Learned estimates of DFT results for known or invented materials (not calculations):

Within ML-r2SCAN+rVV10, the ZnS(110) [F-43m]/WSe2(0001) [P6_3/mmc] interface (remark: this method failed a lab check) is found to have a work of separation of 0.26 J/m².
the Ta5Si3(110) [I4/mcm]/YOF(0001) [R-3m] interface was studied in ML-r2SCAN+rVV10 (remark: this method failed a lab check), where its work of separation equals 0.82 J/m².
Within ML-r2SCAN+rVV10, I4/mcm Mo2B(001) on P63/mmc Sr(0001) (remark: this method failed a lab check) is found to have a work of separation of 2.24 J/m².
Within ML-r2SCAN+rVV10, the In(001) [I4/mmm]/WB(001) [I4_1/amd] interface (remark: this method failed a lab check) is found to have a work of separation of 1.91 J/m².
Within ML-r2SCAN+rVV10, the YFeO3(110) [Pnma]/TiN(100) [Fm-3m] interface (remark: this method failed a lab check) is found to have a work of separation of 1.94 J/m².
Within ML-r2SCAN+rVV10, Fm-3m RbBr(110) on Pm-3m BaZrO3(110), fit 2 (remark: this method failed a lab check) is found to have a work of separation of 0.60 J/m².
Within ML-r2SCAN+rVV10, the CdBr2(0001) [P6_3mc] [4H polytype]/FeSe2(010) [Pnnm] interface, fit 2 (remark: this method failed a lab check) is found to have a work of separation of 0.22 J/m².
Fm-3m CaF2(111) on F-43m InP(111)A, fit 4 was studied in ML-r2SCAN+rVV10 (remark: this method failed a lab check), where its work of separation equals 0.49 J/m².
the RuP2(010) [Pnnm]/CuTe(001) [Pmmn] interface was studied in ML-r2SCAN+rVV10 (remark: this method failed a lab check), where its work of separation equals 0.45 J/m².
Within ML-r2SCAN+rVV10, the TiW(100) [Fd-3m] [bcc (100)]/BaAu2P4(001) [Fddd] interface (remark: this method failed a lab check) is found to have a work of separation of 3.73 J/m².
Im-3m Li(111) on I41/amd Mo2N(001) was studied in ML-r2SCAN+rVV10 (remark: this method failed a lab check), where its work of separation equals 2.24 J/m².
Within ML-r2SCAN+rVV10, P21/m V2O5(001) on P-3m1 MgO2H2(0001) (remark: this method failed a lab check) is found to have a work of separation of 0.29 J/m².
the WSi2(110) [I4/mmm]/CaAgAs(10-10) [P-62m] interface was studied in ML-r2SCAN+rVV10 (remark: this method failed a lab check), where its work of separation equals 2.17 J/m².
Within ML-r2SCAN+rVV10, the HoAs(100) [Fm-3m]/BaSnO3(100) [Pm-3m] interface (remark: this method failed a lab check) is found to have a work of separation of 1.92 J/m².
C2/c Nb2O5(100) on I41/a SrAu2O4(100) was studied in ML-r2SCAN+rVV10 (remark: this method failed a lab check), where its work of separation equals 1.82 J/m².
Within ML-r2SCAN+rVV10, the KCl(100) [Fm-3m]/LaNi2(111) [Fd-3m] interface (remark: this method failed a lab check) is found to have a work of separation of 0.56 J/m².
Within ML-r2SCAN+rVV10, the NiB(110) [Cmcm]/HfZrO4(001) [P2_1] [ferroelectric hafnia (100)] interface (remark: this method failed a lab check) is found to have a work of separation of 1.39 J/m².
Within ML-r2SCAN+rVV10, the TiSe2(0001) [P-3m1]/NaO(10-10) [P-62m] interface, fit 2 (remark: this method failed a lab check) is found to have a work of separation of 0.55 J/m².
the Th2N2Te(101) [I4/mmm]/BaI2(001) [Pnma] interface was studied in ML-r2SCAN+rVV10 (remark: this method failed a lab check), where its work of separation equals 0.62 J/m².
Within ML-r2SCAN+rVV10, the RbSmS2(10-14) [R-3m]/Ru(10-10) [P6_3/mmc] interface (remark: this method failed a lab check) is found to have a work of separation of 1.88 J/m².
the MgPd(110) [Pm-3m]/Mo(110) [Im-3m] interface was studied in ML-r2SCAN+rVV10 (remark: this method failed a lab check), where its work of separation equals 3.37 J/m².
the PtO2(110) [Pnnm]/GaP(110) [F-43m] interface was studied in ML-r2SCAN+rVV10 (remark: this method failed a lab check), where its work of separation equals 2.29 J/m².
Within ML-r2SCAN+rVV10, the HoS(100) [Fm-3m]/Hf3Te2(001) [I4/mmm] interface (remark: this method failed a lab check) is found to have a work of separation of 0.83 J/m².
R-3m Bi2Te3(0001) on P42/mnm ZnF2(100), fit 2 was studied in ML-r2SCAN+rVV10 (remark: this method failed a lab check), where its work of separation equals 0.20 J/m².